Estimated by a model fitted to DFT

anatase TiO2, nearest-neighbor pair of interstitial Co and a Mg_Ti substitution by ML-predicted HSE06 (remark: shallow levels aren't counted) => transition level above valence band (+3/+1) 0.88 eV